# Approximate values from a learned model for materials that may not exist (not simulated directly)

Ga₂GeIn (P2₁/m, no. 11); ML-r²SCAN; Re(ε) at 633 nm: -29.7
Cu₂InY₂ (Cmmm, no. 65); ML-r²SCAN; Re(ε) at 633 nm: -3.1
CNi₄Sn₂ (P4/mmm, no. 123); ML-r²SCAN; Re(ε) at 633 nm: -1.5
Cu₂PtZn₄ (I4/mmm, no. 139); ML-r²SCAN; Re(ε) at 633 nm: -15.3
CaLiRhTi (F4̄3m, no. 216); ML-r²SCAN; Re(ε) at 633 nm: -0.2
RhSrZn₂ (Cmcm, no. 63); ML-r²SCAN; Re(ε) at 633 nm: -7.7
AlAu₂InLa (P2/m, no. 10); ML-r²SCAN; Re(ε) at 633 nm: -4.0
Mn4CoIrSi2 (P-4m2); ML-r²SCAN; Re(ε) at 633 nm: 9.8
Y3Al9In2 (Immm); ML-r²SCAN; Re(ε) at 633 nm: -9.3
Bi₂Rh (Pnnm, no. 58); ML-r2SCAN+rVV10; Re(ε) at 633 nm: 10.2
Ca₂Si₂Ti (P4/mbm, no. 127); ML-r²SCAN; Re(ε) at 633 nm: 5.3
Y3Rh2Pd (I-43d); ML-r²SCAN; Re(ε) at 633 nm: -4.7
AlCo₂MgPt₂Ti₂ (P4̄m2, no. 115); ML-r²SCAN; Re(ε) at 633 nm: 14.7
InRh₂Zr (Fm3̄m, no. 225); ML-r²SCAN; Re(ε) at 633 nm: 7.2
ScSe₅Y₄ (I4/mmm, no. 139); ML-r²SCAN; Re(ε) at 633 nm: -4.4
ErOs2Pt2 (I4/mmm); ML-r²SCAN; Re(ε) at 633 nm: -0.9